{"compound": "orthorhombic ScPb2Ge", "space_group": "#63", "system": "(010) surface", "method": "ML-LDA", "surface energy [J/m²]": 0.39}
{"compound": "Hf3Ta/a-Al2O3 stack", "method": "ML-r2SCAN", "remark": "a learned potential made the glass; this method failed a lab check", "effective work function [eV]": 3.66}
{"compound": "rhombohedral aluminum sulfide (Al2S3)", "space_group": "#167", "system": "(10-11) surface", "method": "ML-r²SCAN+rVV10", "ionization potential [eV]": 6.87}
{"compound": "tetragonal lanthanum oxytelluride (La2O2Te)", "space_group": "#139", "system": "gold dopant on a lanthanum site", "method": "an ML model of the study of a defect (r²SCAN, against HSE06's band edges)", "remark": "further charges may be stable", "defect's formation energy in mid-gap, under the growth that favours it [eV]": 1.56}
{"compound": "diamond(111)/Pt3Te4 interface", "method": "ML-r2SCAN", "interface energy [J/m²]": 3.72}
{"compound": "a-Si0.51Y0.38La0.11O0.878N0.585", "method": "ML-r²SCAN+rVV10", "remark": "a learned potential made the glass", "density [g/cm³]": 4.32}
{"compound": "SrHfO3/SrSnO3 heterostructure, (001) orientation, at the in-plane lattice constant of LaGaO3", "method": "an ML model of a dielectric-dependent hybrid+SOC", "remark": "this method failed a lab check", "electron barrier from the first layer into the second [eV]": -1.97}
{"compound": "film of Ir(111) on BaSO4(100)", "method": "ML-r²SCAN+rVV10", "remark": "this method failed a lab check", "work of separation [J/m²]": 0.59}